We used a machine-learned model to estimate what the named method would give for every value below; these are not calculations or measurements. Some random noise has been added.

The estimated HSE06 result for the pair binding energy (neutral charge states, negative if unbound) of monolayer WSe2 containing F at a site normally held by Se and Ca substituting for W as nearest neighbours is 2.19 eV.
The value we adopt for the estimated HSE06 association energy (energy released on pairing, with all species neutral) of a complex of the Cu-on-Si substitution and the S-on-Ge substitution at nearest-neighbour separation in SiGe, ordered as zinc blende (the real alloy is random) is 2.6 eV.
In estimated HSE06, the binding energy associated with monolayer WS2 with substitutional O on the S site sitting right next to Sb substituting for S (remark: all defects neutral) is 0.1 eV.
Next is a defect pair in germanium with Y on a host lattice site next to the N_i defect, where estimated HSE06 puts the pair binding energy (neutral charge states, negative if unbound) at 2.13 eV.
Going by estimated HSE06, the pair binding strength (energy by which the neutral pair lies below its separate neutral constituents) for a substitutional Te atom in the first coordination shell of Al occupying one Si site in silicon should be 2.5 eV.
